Estimated by a model fitted to DFT

Q: What does ML-predicted r2SCAN+rVV10 give for P3̄m1 ZrTe₂ (0001) deposited on Pbcn W₂C (101)?
A: The work of separation per unit area is 1.78 J/m².

Q: What does ML-predicted r2SCAN+rVV10 give for P4₁2₁2 Ti₅Si₄ (100) deposited on I4₁/amd ZrSiO₄ (100) (remark: this method failed a lab check: work of separation)?
A: The work of separation per unit area is 1.59 J/m².

Q: What does ML-predicted r2SCAN+rVV10 give for P6₃/mcm Ta₅N₆ (101̄0) deposited on I4₁/a AgTcO₄ (001) (remark: this method failed a lab check: work of separation)?
A: The work of separation per unit area is 3.12 J/m².

Q: What does ML-predicted r2SCAN+rVV10 give for P4₂/mnm IrO₂ (101) deposited on Fd3̄m LaRu₂ (111)?
A: The work of separation per unit area is 3.47 J/m².

Task: estimate the ML-predicted r2SCAN+rVV10 result for R3̄m Ti₅Al₂C₃ (0001) deposited on P6₃/mmc PtSb (101̄0).
Answer: work of separation per unit area 3.21 J/m²

Q: What does ML-predicted r2SCAN+rVV10 give for Pm3̄m TmIn₃ (110) deposited on I4/mcm Ta₂Ni (211)?
A: The work of separation per unit area is 3.23 J/m².

Task: estimate the ML-predicted r2SCAN+rVV10 result for I4/mcm Ta₂B (101) deposited on Pm3̄m VIr₃ (100).
Answer: work of separation per unit area 5.55 J/m²

Q: What does ML-predicted r2SCAN+rVV10 give for La (111) bonded to Pd₂Si (101̄1) (Fe2P structure) (remark: this method has passed no lab check, and failed one on pairs that react)?
A: The interface separation energy is 3.03 J/m².

Task: estimate the ML-predicted r2SCAN+rVV10 result for R-3m LiCoO2(0001) on Fm-3m PbSe(111).
Answer: work of separation per unit area 0.84 J/m²

Q: What does ML-predicted r2SCAN+rVV10 give for Pm3̄n V₃Sb (110) deposited on Pm3̄m ThTe (110)?
A: The work of separation per unit area is 2.97 J/m².

Q: What does ML-predicted r2SCAN+rVV10 give for P6₃/mmc Ti₃Al (0001) deposited on R3̄c InF₃ (011̄2) (remark: this method failed a lab check: work of separation)?
A: The work of separation per unit area is 2.82 J/m².

Q: What does ML-predicted r2SCAN+rVV10 give for I4/mmm WSi2(110) on Pbam Ru5Si3(110)?
A: The work of separation per unit area is 4.79 J/m².